Rough figures, taken from calculations and perturbed at random.

The approximate r2SCAN with hybrid band edges result for the hole barrier of a-GeO₂ in contact with Si₃Ge (remark: a learned potential made the glass; this method failed its lab check) is about 4.65 eV.
For crystalline Mo₃Mg in contact with a-ZrO₂, interfacial oxygen 7 nm⁻² (remark: a learned potential made the glass; doubtful), we find the approximate r2SCAN with HSE06 band edges hole barrier to be 4.11 eV.
Turning to Yb/β-Ga₂O₃(100) (remark: this method failed its lab check), the approximate r2SCAN with HSE06 band edges hole barrier amounts to 3.27 eV.
This section concerns PdGa₅/β-Ga₂O₃(100) (remark: this method failed its lab check), whose hole barrier in approximate r2SCAN with HSE06 band edges is about 3.88 eV.
For TiGe₂/Si(100), approximate r2SCAN with HSE06 band edges gives the hole barrier as about 0.97 eV.
In approximate r2SCAN with HSE06 band edges, the hole barrier associated with Pd₃B/H-terminated diamond(110) (remark: this method failed its lab check) is about 0.23 eV.
We consider Gd₃Si₅/GaAs(100) (remark: this method failed a lab check: a barrier's change between two contacts on one III–V crystal; this method failed a lab check: a barrier's change between two nitrides or other such compounds on Si or Ge; 4f levels left out), for which the approximate r2SCAN with HSE06 band edges hole barrier is 1.06 eV.
Checked the approximate r2SCAN with HSE06 band edges hole barrier for HfV in contact with a-HfO₂ (remark: a learned potential made the glass; doubtful) and got about 4.42 eV.
Method: approximate r2SCAN with HSE06 band edges; property: hole barrier; structure: HfSi2 on Si(001), with segregated Al (remark: this method failed its lab check); value: 0.44 eV.
Evaluating the hole barrier for HfSi/Ga₂AsSb(110) (remark: this method failed a lab check: a barrier's change between two contacts on one III–V crystal; this method failed a lab check: a barrier's change between two nitrides or other such compounds on Si or Ge) with approximate r2SCAN with HSE06 band edges gives 0.81 eV.
The approximate r2SCAN with HSE06 band edges functional places the hole barrier for CuGa₂/GaAs(110) (remark: this method failed its lab check) at about 0.62 eV.
For ZrFe₂/Si(100) (remark: this method failed its lab check), the hole barrier at the approximate r2SCAN with HSE06 band edges level of theory is 0.15 eV.
In the case of Ta/GaN(000-1) (remark: this method failed its lab check), the hole barrier from approximate r2SCAN with HSE06 band edges is 2.8 eV.
